Rough figures, taken from calculations and perturbed at random.

Approximate r²SCAN puts the solute-vacancy binding energy (positive if they attract) for migration of the Ge_Nb–V_Nb pair in Nb at about 0.46 eV.
The approximate r²SCAN solute-vacancy binding energy (positive if they attract) for Re migration by the vacancy mechanism in Ag (Fm-3m, fcc, on Ag's site, paired with a vacancy of Ag) (remark: The lowest form has the vacancy as far from the guest as the definition allows, so they may repel, and be kept together only by the definition) is 0.05 eV.
Our approximate r²SCAN estimate of the solute-vacancy binding energy (positive if they attract) for migration of the Zr_Ni–V_Ni pair in Ni is about 0.44 eV.
Modelling migration of the Cr_Ru–V_Ru pair in Ru with approximate r²SCAN, one finds that the solute-vacancy binding energy (positive if they attract) is about -0.02 eV.
System: migration of the Ru_Pt–V_Pt pair in Pt (remark: The final single points moved r2SCAN's barrier by -0.27 eV, so it depends on the k-points, or on which electronic state a run finds); functional: approximate r²SCAN; solute-vacancy binding energy (positive if they attract): 0.09 eV.
Modelling migration of the Ag_Ru–V_Ru pair in Ru with approximate r²SCAN, one finds that the solute-vacancy binding energy (positive if they attract) is about 0.4 eV.
Within the approximate r²SCAN approximation, the solute-vacancy binding energy (positive if they attract) for migration of the Ge_Rh–V_Rh pair in Rh takes the value 0.18 eV.
When migration of the Cu_Ag–V_Ag pair in Ag is treated with approximate r²SCAN, the solute-vacancy binding energy (positive if they attract) is about 0.12 eV.
Modelling migration of the Pt_Au–V_Au pair in Au with approximate r²SCAN, one finds that the solute-vacancy binding energy (positive if they attract) is 0.06 eV.
The short answer is that the approximate r²SCAN solute-vacancy binding energy (positive if they attract) for Ag migration by the vacancy mechanism in Cu (Fm-3m, fcc, on Cu's site, paired with a vacancy of Cu) is 0.1 eV.
Going by approximate r²SCAN, the solute-vacancy binding energy (positive if they attract) for migration of the In_Nb–V_Nb pair in Nb should be 0.3 eV.
If you need the solute-vacancy binding energy (positive if they attract) for vanadium migration by the vacancy mechanism in Ag (Fm-3m, fcc, on Ag's site, paired with a vacancy of Ag), approximate r²SCAN gives -0.02 eV.
Question: For migration of the Nb_Al–V_Al pair in Al, what is the solute-vacancy binding energy (positive if they attract) in approximate r²SCAN? Answer: 0.16 eV.
For In migration by the vacancy mechanism in Ta (Im-3m, bcc, on Ta's site, paired with a vacancy of Ta), the solute-vacancy binding energy (positive if they attract) at the approximate r²SCAN level of theory is 0.23 eV.
The approximate r²SCAN prediction for the solute-vacancy binding energy (positive if they attract) of migration of the Ga_Rh–V_Rh pair in Rh is 0.0 eV.
Result for Co migration by the vacancy mechanism in W (Im-3m, bcc, on W's site, paired with a vacancy of W), approximate r²SCAN level, solute-vacancy binding energy (positive if they attract): 0.15 eV.
Within approximate r²SCAN, the solute-vacancy binding energy (positive if they attract) for migration of the Si_Cu–V_Cu pair in Cu comes to 0.2 eV.
